crystal & symmetry & functional & estimated energy gap [eV] \\
\hline
Hf2SiO6 & C2/c & ML-G0W0 with spin-orbit coupling & 7.31 \\